Machine-learning estimates, not calculations

Task: estimate the estimated HSE06 result for a Sr–vacancy defect pair (SrAl–VO) in theta-Al2O3 (remark: shallow levels aren't counted).
Answer: (+2/+1) thermodynamic transition level above the valence band edge 0.1 eV

Task: estimate the ML-HSE06 result for a Mg–vacancy defect pair (MgZr–VZr) in monoclinic ZrO2 (P21/c, #14) (remark: shallow levels aren't counted).
Answer: (0/-2) thermodynamic transition level above the valence band edge 1.63 eV

Q: What does surrogate HSE06 give for F on O's site next to Y on Si's site in α-quartz SiO2 (P3221) (remark: shallow levels aren't counted)?
A: The (+1/0) thermodynamic transition level above the valence band edge is 1 eV.

Q: What does ML-HSE06 give for an Ag–C defect pair (Ag_Si–C_i) in Si-I (remark: shallow levels aren't counted)?
A: The (0/-1) thermodynamic transition level above the valence band edge is 0.63 eV.